A fitted model's guesses for known or invented materials (not first-principles results).

With ML-PBEsol with spin–orbit coupling, we obtain for GaPt [P-62m, hexagonal] a phonon-limited resistivity at 300 K of 12.1 μΩ cm.
With ML-r²SCAN+rVV10, we obtain for a film of fcc Al(100) on cubic ScPd3(100) (remark: this method failed a lab check) a work of separation of 4.64 J/m².
With ML-HSE06 with spin–orbit coupling, we obtain for an Al0.25Ga0.75As0.0625P0.625Sb0.3125/GaP heterostructure, pseudomorphic on InP(001) (remark: this method failed a lab check) a hole barrier from the first layer into the second of 0.19 eV.
Calculations on a (102)-oriented surface of Zn3YSi [I4mm, tetragonal] with ML-GGA-PBEsol yield a work function of 4.07 eV.
Calculations on Ni3Tc deposited on Al2O3, with 2 O/nm² at the interface with ML-r²SCAN (remark: a learned potential made the glass) yield a unrelaxed work of separation of 1.84 J/m².
Calculations on Rb2CsBrCl2 [P2_1/m, monoclinic] with ML-r²SCAN+rVV10 yield a shear modulus of 6.3 GPa.
Calculations on post-titanite CaGe2O5 with ML-HSE yield an electronic permittivity of 3.49.
Calculations on PtIrRuTi [Pmmm, orthorhombic] with ML-r²SCAN yield a bulk modulus of 290 GPa.
With ML-r²SCAN+rVV10, we obtain for amorphous In14.9Hf12.6Al11.8O51.6N9.1 (remark: a learned potential made the glass) a Young's modulus of 129 GPa.
With ML-r²SCAN+rVV10, we obtain for ZrPbCl6 [R-3, rhombohedral] a formation energy of -1.89 eV/atom.
With ML-r²SCAN+rVV10, we obtain for amorphous Y64Si21Fe15 oxide (remark: a learned potential made the glass) a formation energy of -3.49 eV/atom.
Calculations on InCa8Ge2 [C2/m, monoclinic] with ML-r²SCAN yield an estimated band gap of 0.00 eV.